Surrogate-model predictions

As in place of one O atom paired with Ta replacing a Hf atom in hafnon, HfSiO4 was studied in estimated HSE06, where its complex binding energy, As_O(0) + Ta_Hf(+1) → As_O–Ta_Hf(+1) equals 0.61 eV. Within surrogate HSE06, Ta on Zn's site next to Zr on Zn's site in crystalline InGaZnO4, with Ga and Zn ordered in rows (remark: shallow levels aren't counted) is found to have a distance of the +4/+3 level below the conduction band of 0.9 eV. Within estimated HSE06, Cd on Zr's site next to Ta on Hf's site in HfZrO4 (Pc) (an ordered alloy) is found to have a binding energy of the +3 complex of 0.01 eV. A nearest-neighbor pair of Nb on the Ti site and Mg in place of one Ti atom in anatase TiO2 was studied in estimated HSE06 (remark: shallow levels aren't counted), where its +1/-1 level below the conduction band minimum equals 2.58 eV. P hopping via vacancies in Al (Fm-3m) (fcc, on Al's site, paired with a vacancy of Al) was studied in estimated r2SCAN, where its rate-limiting migration barrier equals 0.95 eV. Within estimated HSE06, substitutional Y on the Al sublattice beside substitutional Ni on the Al sublattice in wurtzite AlN (remark: shallow levels aren't counted) is found to have a depth of the -1/-2 level below the CBM of 0.67 eV. Cu on the Ga site paired with an extra, interstitial Ni atom in zinc-blende GaSb was studied in estimated HSE06 (remark: shallow levels aren't counted), where its position of the -1/-2 level above the VBM equals 0.39 eV. Within ML-estimated HSE06, the gallium vacancy beside sulfur substituting for nitrogen in wurtzite GaN (P63mc) is found to have a binding energy of the complex formed via S_N(+1) + v_Ga(0) → S_N–v_Ga(+1) of 1.83 eV. In_int, q = +1 in WS2 (bulk 2H) was studied in ML-predicted r2SCAN, where its kinetic barrier to long-range diffusion equals 1.43 eV. Within ML-predicted HSE06, an O vacancy next to an extra, interstitial Be atom in α-quartz SiO2 is found to have a stabilization energy of the pair in v_O(-1) + Be_i(0) + e⁻ → v_O–Be_i(-2) of 1.02 eV. Within surrogate HSE06, Be on Y's site next to Si on O's site in bixbyite Y2O3 is found to have a binding energy (positive if they attract) (Fermi level at the conduction band's bottom) of 0.63 eV. The nearest-neighbour configuration of Ga at a site normally held by C and C at a site normally held by Si in 3C-SiC was studied in ML-predicted HSE06, where its pair binding energy (C_Si(0) + Ga_C(+1) → C_Si–Ga_C(+1)) equals 2.03 eV. Al at an interstitial site and Ni substituting for Al side by side in alpha-Al2O3 (R-3c) was studied in ML-predicted HSE06, where its binding energy of the +3 complex equals 0.52 eV. Ti on the In sublattice paired with an interstitial Na atom at nearest-neighbour distance in bixbyite In2O3 was studied in surrogate HSE06, where its reaction energy gain for Ti_In(+1) + Na_i(+1) → Ti_In–Na_i(+2) equals -0.21 eV. As on Ge's site next to Pt on Ge's site in germanium was studied in ML-predicted HSE06 (remark: shallow levels aren't counted), where its ε(0/-1) − E_V equals 0.46 eV. Within estimated HSE06, one Fe atom in an interstitial position in the first coordination shell of interstitial Li in silicon is found to have a fixed-charge binding energy for Fe_i(0) + Li_i(+1) → Fe_i–Li_i(+1) of 0.17 eV. Within surrogate r2SCAN, the +3 state of interstitial In in ZnO (wurtzite) is found to have a diffusion barrier of 1.13 eV. A N atom at an interstitial site beside substitutional F on the Se sublattice in 2H-WSe2 (P63/mmc) was studied in estimated HSE06, where its binding energy for E_F pinned at the conduction band's bottom equals 1.03 eV. Within ML-HSE06, Si at a site normally held by O directly beside the Mg-on-Hf substitution in monoclinic HfO2 is found to have a E_B (neutral) of 5.55 eV. La on Si's site next to interstitial Fe in beta-Si3N4 (P63/m) was studied in ML-HSE06, where its energy lowering upon pairing, La_Si(0) + Fe_i(+1) → La_Si–Fe_i(+1) equals 1.45 eV. Within estimated HSE06, the Pt-on-C substitution and the H_i defect on neighbouring sites in cubic diamond (C) (remark: shallow levels aren't counted) is found to have a ε(+1/0) above the valence band maximum of 1.64 eV. An interstitial vanadium atom complexed with Ce-site Ti in ceria (CeO2) (Fm-3m) was studied in ML-predicted HSE (remark: shallow levels aren't counted), where its (+1/+2) charge transition level above the VBM equals 2.51 eV. A vacancy of Si next to interstitial Ni in zinc-blende SiGe (F-43m) (an ordered alloy) was studied in ML-HSE06, where its binding energy for E_F pinned at the valence band's top equals 0.91 eV. Within estimated HSE06, F on the O site paired with a K_i interstitial in monoclinic ZrO2 is found to have a binding energy of the complex formed via F_O(+1) + K_i(+1) → F_O–K_i(+2) of -0.11 eV. Within surrogate HSE06, In on Mo's site next to Mo on S's site in bulk 2H-MoS2 (remark: shallow levels aren't counted) is found to have a ε(0/-1) referenced to the valence band edge of 0.29 eV. Within surrogate HSE06, one Sc atom in place of a host Ge atom next to the Ta_Ge substitutional defect in quartz-type GeO2 is found to have a binding energy associated with Sc_Ge(+1) + Ta_Ge(+1) → Sc_Ge–Ta_Ge(+2) of 0.02 eV. Within estimated HSE06, the In_i defect next to one Zn atom in place of a host In atom in zinc-blende InP (remark: shallow levels aren't counted) is found to have a ε(+2/0) referenced to the valence band edge of 1.08 eV. Na on the Ga site paired with Na at a Ga site in β-Ga2O3 (C2/m) was studied in ML-predicted HSE06, where its binding energy (positive if they attract) (Fermi level at the host's own trapped hole's level) equals 1.52 eV. The interstitial Mo atom carrying total charge +4 in In0.5Ga0.5As, with In and Ga in alternate (001) planes (the real alloy is mostly random) was studied in ML-HSE06, where its long-range migration barrier equals 1.44 eV. Lu on Sn's site next to a vacancy of Sn in rutile SnO2 (P42/mnm) was studied in surrogate HSE06 (remark: shallow levels aren't counted), where its energy of the -2/-4 transition above the valence band top equals 2.75 eV. Within ML-estimated HSE06, the C_La-Be_i complex in rhombohedral LaAlO3 (remark: shallow levels aren't counted) is found to have a -1/-3 thermodynamic level (from VBM) of 4.34 eV. The +1 state of the F_Se-V_Se pair in ZnSe (F-43m) (zinc-blende) was studied in ML-predicted r2SCAN, where its kinetic barrier to long-range diffusion equals 2.2 eV.